RuK4O5 (C2/c) by ML-r²SCAN → formation enthalpy -1.5 eV atom⁻¹
melt-quenched amorphous (La2O3)0.77(HfO2)0.23 by ML-r²SCAN (remark: a learned potential made the glass) → static relative permittivity 26
amorphous Si45Mo29Ca26 oxynitride with 31% N by ML-r2SCAN with HSE06's shift (remark: a learned potential made the glass; this method failed a lab check) → estimated E_Tauc 3.6 eV
CuAm2(SeO4)2(TeO3)2 (P-1) by ML-r²SCAN → electron effective mass m* 24 m_e